ML-r2SCAN+rVV10 predicts that a TiN (001)/ZrO₂ (111) (baddeleyite structure) stack (remark: this method failed a lab check) has an interface separation energy of 1.09 J/m^2.

ML-r2SCAN+rVV10 predicts that a Bi (0001)/CeO₂ (110) (fluorite type) stack (remark: this method failed a lab check) has an interface separation energy of 0.42 J/m^2.

ML-r2SCAN+rVV10 gives a Pd (111)/SnO (001) (litharge type) stack (remark: this method failed a lab check) an interface separation energy of 2.27 J/m^2.

ML-r2SCAN+rVV10 gives a Cd (0001)/MoB (110) (α-MoB type) stack (remark: this method failed a lab check) an interface separation energy of 1.78 J/m^2.

ML-r2SCAN+rVV10 predicts that a Tl (0001)/Ta₃N₅ (011) (pseudobrookite type) stack (remark: this method failed a lab check) has an interface separation energy of 0.68 J/m^2.

ML-r2SCAN+rVV10 gives a La (001)/Ta-ended Ta₂N (0001) (ε-Fe2N type) stack (remark: this method failed a lab check) an interface separation energy of 3.02 J/m^2.

ML-r2SCAN+rVV10 predicts that a Ru (0001)/NbC (001) (rock salt type) stack (remark: this method failed a lab check) has an interface separation energy of 3.71 J/m^2.

ML-r2SCAN+rVV10 predicts that a Mo (110)/Ti-ended Ti₂AlC (0001) (211 MAX type) stack (remark: this method failed a lab check) has an interface separation energy of 5.19 J/m^2.

ML-r2SCAN+rVV10 predicts that a Rh (001)/MgO (110) (rock salt type) stack (remark: this method failed a lab check) has an interface separation energy of 2.22 J/m^2.

ML-r2SCAN+rVV10 gives an Ir (111)/Ti-ended Ti₅Si₃ (0001) (Mn5Si3 type) stack (remark: this method failed a lab check) an interface separation energy of 5.09 J/m^2.

ML-r2SCAN+rVV10 gives a Co (0001)/NiSi (210) (MnP type) stack (remark: this method failed a lab check) an interface separation energy of 3.59 J/m^2.

ML-r2SCAN+rVV10 predicts that a Ni (111)/Ga₂O₃ (100) (β-gallia structure) stack (remark: this method failed a lab check) has an interface separation energy of 1.05 J/m^2.

ML-r2SCAN+rVV10 gives an Os (0001)/MoSi₂ (001) (molybdenum disilicide type) stack (remark: this method failed a lab check) an interface separation energy of 4.83 J/m^2.

ML-r2SCAN+rVV10 predicts that K(110) on C(001) (diamond structure) (remark: this method failed a lab check) has an interface separation energy of 1.31 J/m^2.

ML-r2SCAN+rVV10 gives Mo(110) on BeO(11−20) (wurtzite structure) (remark: this method failed a lab check) an interface separation energy of 1.14 J/m^2.

ML-r2SCAN+rVV10 predicts that a Pt (001)/KBr (001) (rock salt type) stack (remark: this method failed a lab check) has an interface separation energy of 0.63 J/m^2.

ML-r2SCAN+rVV10 predicts that an Au (001)/Li₂SiO₃ (100) (lithium metasilicate type) stack (remark: this method failed a lab check) has an interface separation energy of 0.51 J/m^2.

ML-r2SCAN+rVV10 predicts that Ba(110) on Si-ended La2SiO5(010) (X1 oxyorthosilicate structure) (remark: this method failed a lab check) has an interface separation energy of 0.87 J/m^2.

ML-r2SCAN+rVV10 gives a Tl (0001)/LaOBr (001) (matlockite type) stack (remark: this method failed a lab check) an interface separation energy of 0.26 J/m^2.

ML-r2SCAN+rVV10 predicts that a RuAl (110)/Ti₅Si₃ (101̄0) (Mn5Si3 type) stack (remark: this method failed a lab check) has an interface separation energy of 4.34 J/m^2.

ML-r2SCAN+rVV10 gives a Ca (001)/Sr-ended SrHfO₃ (010) (orthorhombic perovskite type) stack (remark: this method failed a lab check) an interface separation energy of 0.96 J/m^2.

ML-r2SCAN+rVV10 predicts that a Pt (001)/W₂B (101) (CuAl2 type) stack (remark: this method failed a lab check) has an interface separation energy of 5.49 J/m^2.

ML-r2SCAN+rVV10 predicts that a Pb (001)/B-ended TaB₂ (0001) (aluminium diboride type) stack (remark: this method failed a lab check) has an interface separation energy of 1.31 J/m^2.

ML-r2SCAN+rVV10 gives a Pb (111)/HfGeO₄ (001) (scheelite type) stack (remark: this method failed a lab check) an interface separation energy of 0.37 J/m^2.

ML-r2SCAN+rVV10 gives a Pt (001)/Li₂SiO₃ (100) (lithium metasilicate type) stack (remark: this method failed a lab check) an interface separation energy of 0.71 J/m^2.

ML-r2SCAN+rVV10 gives Ag(001) on CuAlO2(01−12) (delafossite structure) (remark: this method failed a lab check) an interface separation energy of 0.91 J/m^2.

ML-r2SCAN+rVV10 gives a Pb (001)/Y₂Si₂O₇ (110) (thortveitite type) stack (remark: this method failed a lab check) an interface separation energy of 0.42 J/m^2.

ML-r2SCAN+rVV10 predicts that an Os (0001)/Hf-ended SrHfO₃ (010) (orthorhombic perovskite type) stack (remark: this method failed a lab check) has an interface separation energy of 1.61 J/m^2.

ML-r2SCAN+rVV10 gives Ga(010) on HfO2(101) (tetragonal zirconia structure) (remark: this method failed a lab check) an interface separation energy of 0.75 J/m^2.

ML-r2SCAN+rVV10 gives a Zn (0001)/Ti-ended PbTiO₃ (100) (tetragonal perovskite type) stack (remark: this method failed a lab check) an interface separation energy of 0.71 J/m^2.

ML-r2SCAN+rVV10 predicts that Ag(001) on Ti-ended Ti2SC(0001) (211 MAX structure) (remark: this method failed a lab check) has an interface separation energy of 3.20 J/m^2.

ML-r2SCAN+rVV10 predicts that a TiAl (101)/MoB (110) (α-MoB type) stack (remark: this method failed a lab check) has an interface separation energy of 3.98 J/m^2.